Rough figures, taken from calculations and perturbed at random

approximate HSE06 predicts that substitutional Sb on the Si site adjacent to substitutional In on the Si site in silicon has a binding energy for all-neutral constituents of 1.07 eV.
approximate r2SCAN gives the Pd interstitial [0] in polar orthorhombic HfO2 a rate-limiting migration barrier (along [0 0 1]) of 1.05 eV.
approximate HSE06 gives the first-neighbour pair formed by a single Sr atom replacing Zr and Ca at a site normally held by Zr in baddeleyite (ZrO2) (remark: the host may rearrange around Ca_Zr–Sr_Zr(0); the host may rearrange around Ca_Zr–Sr_Zr(-2)) a 0/-2 level relative to the VBM of 2.31 eV.
approximate HSE06 gives a single O vacancy in the first coordination shell of a single Hf atom replacing In in c-In2O3 a binding energy (positive if they attract) (Hf_In(+1) + v_O(+1) + e⁻ → Hf_In–v_O(+1)) of -0.73 eV.
approximate HSE06 gives F on the N site paired with an In atom occupying a Ga site in hexagonal GaN a binding energy (positive if they attract) (F_N(+2) + In_Ga(0) → F_N–In_Ga(+2)) of 0.06 eV.
approximate HSE06 predicts that a complex of W on the Hf sublattice and one Mg atom in place of a host Hf atom at nearest-neighbour separation in Hf0.5Zr0.5O2 in hafnia's polar orthorhombic form, with Hf and Zr in alternate (001) planes has a -1/-2 ionization level above the VBM of 4.16 eV.
approximate HSE06 gives the N_Te-V_Zn pair in zinc-blende ZnTe (remark: N_Te–v_Zn can rearrange into a lower defect) a transition level above valence band (-2/-3) of 1.42 eV.
approximate HSE06 predicts that a complex of Be on the B sublattice and a vacancy on the As sublattice at nearest-neighbour separation in cubic BAs (remark: Be_B–v_As can rearrange into a lower defect; v_As(+1) can rearrange into a lower defect) has a binding energy (positive if they attract) (Be_B(-1) + v_As(+1) → Be_B–v_As(0)) of 1.67 eV.
approximate HSE06 gives a complex of arsenic replacing a silicon atom and a germanium vacancy in SiGe, ordered as zinc blende (the real alloy is random) (remark: As_Si–v_Ge(-2) can rearrange into a lower defect; v_Ge(-3) can rearrange into a lower defect) a binding energy (attraction positive) for As_Si(+1) + v_Ge(-3) → As_Si–v_Ge(-2) of 1.88 eV.
approximate HSE06 gives the 0 state of the interstitial Fe atom in HfSiO4 (zircon-type, unpaired electrons: 2) a migration energy (along [0 0 1]) of 0.45 eV.
approximate HSE06 predicts that oxygen at a nitrogen site next to zinc at an aluminum site in wurtzite AlN has an equilibrium binding energy at mid-gap of 1.58 eV.
approximate HSE06 predicts that P on Si's site next to Ti on Si's site in beta-Si3N4 (remark: some electrons of P_Si–Ti_Si(-5) may be the host's own; P_Si–Ti_Si(-5) may not be converged; some electrons of P_Si(-3) may be the host's own) has an association energy for P_Si(-3) + Ti_Si(-2) → P_Si–Ti_Si(-5) of -1.27 eV.
approximate HSE06 predicts that Mg on Si's site next to vanadium (V, which isn't a vacancy) on Si's site in 4H-SiC (space group P63mc) has a double acceptor level (-/2-) above E_v of 2.19 eV.
approximate HSE06 predicts that Pd on interstitial sites in charge state +1 in ZnO (space group P63mc) (wurtzite, unpaired electrons: 1) has a diffusion barrier (within the (0 0 1) plane) of 0.26 eV.
approximate r2SCAN predicts that B_i in NiSi2 (fluorite-type) has an energy barrier for diffusion (excluding formation) (at least along [1 0 0]) of 0.15 eV.
approximate HSE06 gives the nearest-neighbour pair of the Ca-on-Ga substitution and Al substituting for Ga in β-Ga2O3 a complex binding energy for total charge +1 of 0.3 eV.
approximate HSE06 gives a missing Ga atom in CuAu-I ordered InGaAs2 (space group P-4m2) (an ordered alloy) (remark: v_Ga can rearrange into a lower defect) a -2/-3 level relative to the VBM of 1.01 eV.
approximate HSE06 predicts that the 1NN complex of Ge substituting for Al with one C atom in place of a host O atom in α-Al2O3 (remark: C_O–Ge_Al(+3) has rearranged away from the named sites) has a transition level above valence band (+3/+1) of 2.08 eV.
approximate HSE06 predicts that a complex of phosphorus on the silicon site and a zirconium vacancy in zircon, ZrSiO4 (remark: the host may rearrange around P_Si–v_Zr(+1); P_Si–v_Zr can rearrange into a lower defect) has a +1/-1 thermodynamic level (from VBM) of 1.99 eV.
approximate HSE06 gives interstitial Sb carrying total charge +5 in GeO2 (space group P42/mnm) (rutile) a rate-limiting migration barrier (along [0 1 0]) of 2.58 eV.
approximate HSE06 predicts that a nearest-neighbor pair of a carbon vacancy and beryllium substituting for carbon in diamond (remark: Be_C–v_C(-3) may not be converged) has a -2/-3 level relative to the VBM of 5.01 eV.